Estimated by a model fitted to DFT

Compound  Symmetry  System  Method  Remark  Result
theta-Al2O3  -  vacancy-cobalt pair (Va(Al)–Co(i))  estimated HSE06  shallow levels aren't counted  (+/0) charge transition level above the VBM 0.71 eV
polar orthorhombic HfO2  Pca21, no. 29  cadmium-magnesium pair (Cd(Hf)–Mg(Hf))  estimated HSE06  shallow levels aren't counted  (-/2-) charge transition level above the VBM 1.4 eV
wurtzite GaN  P63mc  P on N's site next to interstitial C  ML-estimated HSE06  shallow levels aren't counted  (+/0) charge transition level above the VBM 1.95 eV